Surrogate-model predictions

{"formula": "wurtzite BeO", "case": "C_O-S_O complex", "xc": "ML-estimated HSE06", "charge-conserving binding energy for C_O(+3) + S_O(+1) → C_O–S_O(+4) [eV]": 1.08}